| Crystal | Symmetry | Case | Method | Remark | Result |
|---|---|---|---|---|---|
| AlN (10-10)–HfW₂ interface | - | - | ML-r2SCAN with HSE06 band edges | this method failed a lab check | n-type Schottky barrier height 2.66 eV |
| Cmcm BaPd(010) on P63mc GaN(11-20) | - | - | ML-r2SCAN+rVV10 | this method failed a lab check | W_sep 1.24 J m-2 |
| bilayer MnCoTe4 | - | - | ML-r2SCAN+rVV10 | this method failed a lab check | work of separation W_sep 0.512 J m-2 |
| tetragonal TaO₂ (100) on a rhombohedral Sb₂TeSe₂ (0001) substrate | - | - | ML-r2SCAN+rVV10 with HSE06 band edges | this method failed a lab check | n-type Schottky barrier height -0.17 eV |
| Si₉P₂Pd₃Se₉S₁₇ | P4mm | - | ML-r2SCAN+rVV10 | without LO-TO splitting | maximum zone-center phonon frequency (no LO-TO splitting) 690 cm-1 |
| Ga₂AsP (001)–Ni₃Si interface | - | - | ML-r2SCAN meta-GGA | - | interface energy E_int 1.18 J m-2 |
| CaZnTeSe | R3m | - | ML-r2SCAN+rVV10 | - | bulk modulus K 39.8 GPa |
| TiMoLi2 | Fm-3m | (331) surface | ML-r2SCAN meta-GGA | - | γ_surf 1.21 J m-2 |
| As₈Sb₃₀Se₆₂ glass (at.%) | - | - | ML-r2SCAN+D3 | a learned potential made the glass | predicted band gap excluding tail states 1.36 eV |
| Au₃Ga | P6₃/mmc | Au vacancy diffusion, path: the easiest | ML-r2SCAN on a learned potential's paths | - | E_mig 0.32 eV |
| Zn₂VN₃ | Cmc2₁ | Si-for-N substitution | ML-r2SCAN with HSE06 band edges | further charges may be stable | acceptor ionization energy (0/-1) 1.64 eV |
| amorphous Sc49Si30Ta21 oxide | - | - | ML-HSE06 hybrid DFT | a learned potential made the glass | predicted electronic gap counting tail states 5.19 eV |
| cubic CsF (100)/monoclinic Ga₄GeO₈ (20-1) | - | - | ML-r2SCAN+rVV10 | this method failed a lab check | W_sep 0.20 J m-2 |
| LiHf₄Sb₅Mo₁₀N₈ | P4mm | - | ML-r2SCAN, quasi-harmonic to first order | - | r²SCAN orientation-averaged coefficient of linear thermal expansion at 300 K 7.5 ×10⁻⁶ K⁻¹ |
| C5H2Cl2N4 | P212121 | - | ML-r2SCAN+rVV10 | - | predicted energy gap 3.44 eV |
| Cd₂(SO₄)(OH)₂ | C2/c | In-for-Cd substitution | ML-HSE06 hybrid DFT | further charges may be stable | ε(+1/0) − Ev 4.22 eV |